# Output of a DFT surrogate for real and hypothetical materials (not calculations)

When P2/c YTaO4(010) on Fm-3m LiF(100) is calculated with ML-r2SCAN+rVV10 with HSE06 band edges, the valence offset (film less substrate) is 1.73 eV.

When MgGeP<sub>2</sub>(001) (I-42d)/BAs(100) (F-43m) is calculated with ML-r2SCAN+rVV10 with HSE06 band edges, the valence offset (film less substrate) is -0.79 eV.

We ran ML-r2SCAN+rVV10 with HSE06 band edges on ZnWO<sub>4</sub>(111) (P2/c)/Pb<sub>3</sub>O<sub>4</sub>(110) (Pbam) and found that its valence offset (film less substrate) is -1.76 eV.

We ran ML-r2SCAN+rVV10 with HSE06 band edges on KBr(100) (Fm-3m)/TlBiS<sub>2</sub>(10-11) (R-3m), coincidence cell 2 and found that its valence offset (film less substrate) is -2.29 eV.

We ran ML-r2SCAN+rVV10 with HSE06 band edges on Au<sub>2</sub>O<sub>3</sub>(010) (Fdd2)/SiGe(110) (F-43m) and found that its valence offset (film less substrate) is -1.34 eV.

When SnNb<sub>2</sub>O<sub>6</sub>(100) (C2/c)/Si(100) (Fd-3m), coincidence cell 2 is calculated with ML-r2SCAN+rVV10 with HSE06 band edges, the valence offset (film less substrate) is -0.95 eV.

We ran ML-r2SCAN+rVV10 with HSE06 band edges on P4/nmm AgLaOS(001) on Fd-3m Ge(110), fit 3 and found that its valence offset (film less substrate) is -0.95 eV.

When SrTiO<sub>3</sub>(100) (Pm-3m)/PdS(001) (P4<sub>2</sub>/m) is calculated with ML-r2SCAN+rVV10 with HSE06 band edges, the valence offset (film less substrate) is -1.31 eV.

We ran ML-r2SCAN+rVV10 with HSE06 band edges on SrZn<sub>2</sub>As<sub>2</sub>(10-11) (P-3m1)/Ta<sub>2</sub>O<sub>5</sub>(100) (C2/c) and found that its valence offset (film less substrate) is 4.59 eV.

We ran ML-r2SCAN+rVV10 with HSE06 band edges on Pca21 PtGeSe(010) on P63/mmc WS2(0001) and found that its valence offset (film less substrate) is -0.35 eV.

When NaCl(100) (Fm-3m)/Sc<sub>2</sub>Si<sub>2</sub>O<sub>7</sub>(110) (C2/m) is calculated with ML-r2SCAN+rVV10 with HSE06 band edges, the valence offset (film less substrate) is 0.24 eV.

We ran ML-r2SCAN+rVV10 with HSE06 band edges on Li<sub>2</sub>S(110) (Fm-3m)/ThSiO<sub>4</sub>(100) (I4<sub>1</sub>/amd), coincidence cell 2 and found that its valence offset (film less substrate) is 2.11 eV.

When Pb<sub>2</sub>ZrTiO<sub>6</sub>(110) (I4mm) [perovskite (100)]/CuGaS<sub>2</sub>(110) (I-42d) is calculated with ML-r2SCAN+rVV10 with HSE06 band edges, the valence offset (film less substrate) is -1.41 eV.

We ran ML-r2SCAN+rVV10 with HSE06 band edges on Cu<sub>3</sub>VS<sub>4</sub>(100) (P-43m)/C(100) (Fd-3m) and found that its valence offset (film less substrate) is 0.50 eV.

When Ga<sub>2</sub>Te<sub>5</sub>(100) (I4/m)/MoTe<sub>2</sub>(0001) (P6<sub>3</sub>/mmc) is calculated with ML-r2SCAN+rVV10 with HSE06 band edges, the valence offset (film less substrate) is -0.73 eV.

We ran ML-r2SCAN+rVV10 with HSE06 band edges on LuN(100) (Fm-3m)/Bi<sub>2</sub>Te<sub>2</sub>S(0001) (R-3m), coincidence cell 2 and found that its valence offset (film less substrate) is 0.83 eV.